Estimates for ideal, clean interfaces

Task: estimate the surrogate r²SCAN+rVV10 result for Fm-3m Co2MnSi(211) on Fm-3m Rb2O(111) (remark: this method failed a lab check: work of separation).
Answer: work of separation 0.68 J/m^2

Task: estimate the surrogate r²SCAN+rVV10 result for fluorite CaF2(111) on a cubic GaAs(111)B substrate.
Answer: work of separation 0.48 J/m^2

Q: What does surrogate r²SCAN+rVV10 give for Pb(111) on KCl(001) (rock salt structure) (remark: this method failed a lab check: a work of adhesion's change between two substrates)?
A: The work of separation is 0.23 J/m^2.

Q: What does surrogate r²SCAN+rVV10 give for a Ce(111) coating on brookite-structured TiO2(110) (remark: this method failed a lab check: a work of adhesion's change between two substrates)?
A: The work of separation is 2.57 J/m^2.

Task: estimate the surrogate r²SCAN+rVV10 result for Ti(0001) on TaN(10−11) (ε-TaN structure) (remark: this method has passed no lab check, and failed one on pairs that react).
Answer: work of separation 4.74 J/m^2

Task: estimate the surrogate r²SCAN+rVV10 result for cubic MgS(100) on an orthorhombic Cd2GeAs4(001) substrate.
Answer: work of separation 0.4 J/m^2

Q: What does surrogate r²SCAN+rVV10 give for cubic Ta3Al2C(110) on a rhombohedral B(11-20) substrate (remark: this method failed a lab check: work of separation)?
A: The work of separation is 4.08 J/m^2.

Q: What does surrogate r²SCAN+rVV10 give for Im-3m Nb(110) on Cmcm ScGe2(010)?
A: The work of separation is 4.37 J/m^2.